Surrogate-model predictions

## P63/mmc Mo2GaC(0001) on P63/mmc Ta2GaC(0001)
ML-estimated r²SCAN+rVV10 results
W_sep: 6.7 J m-2

## film of RbTmS2(10-14) on Te(10-10)
ML-estimated r²SCAN+rVV10 results
W_sep: 0.4 J m-2

## P-3m1 TiS2(0001) on Cmc21 Al4CO4(110)
ML-estimated r²SCAN+rVV10 results
W_sep: 0.3 J m-2

## film of Nb3Sn(100) on Ge(100)
ML-estimated r²SCAN+rVV10 results
remark: this method failed a lab check: work of separation
W_sep: 2.9 J m-2

## film of Fe(110) on CrB(010)
ML-estimated r²SCAN+rVV10 results
W_sep: 5.8 J m-2

## film of CrB4(001) on K3Sb(0001)
ML-estimated r²SCAN+rVV10 results
remark: this method failed a lab check: work of separation
W_sep: 0.8 J m-2

## film of YGe3(010) on Y3Ge5(001)
ML-estimated r²SCAN+rVV10 results
W_sep: 2 J m-2

## film of Sc2C(0001) on Na2O(111)
ML-estimated r²SCAN+rVV10 results
remark: this method failed a lab check: work of separation
W_sep: 0.5 J m-2

## film of ErMg(110) on Lu2WO6(001)
ML-estimated r²SCAN+rVV10 results
remark: this method failed a lab check: work of separation
W_sep: 2.9 J m-2

## Pb(001) bonded to Zr-ended orthorhombic perovskite-structured SrZrO3(010)
ML-estimated r²SCAN+rVV10 results
remark: this method failed a lab check: a work of adhesion's change between two substrates
W_sep: 0.6 J m-2

## film of NiSi(001) on LuRh2(100)
ML-estimated r²SCAN+rVV10 results
W_sep: 4.3 J m-2

## I4/mmm Sr4As2O(101) on P63/mmc BN(0001)
ML-estimated r²SCAN+rVV10 results
W_sep: 0.4 J m-2